Predictions of a model fitted to DFT (not calculations).

Calculations on Na₃AlGeO₅ (Pna2₁) with ML-HSE06 yield an estimated band gap of 5.06 eV.
With ML-HSE06, we obtain for Gd₄In₄Si₃GeO₂₀ (P2₁/c) an estimated band gap of 4.51 eV.
With ML-HSE06, we obtain for C₁₆H₁₅AuP₂Zn (C2/c) an estimated band gap of 3.82 eV.
Calculations on C15H14O4 (P-1) with ML-HSE06 yield an estimated band gap of 3.60 eV.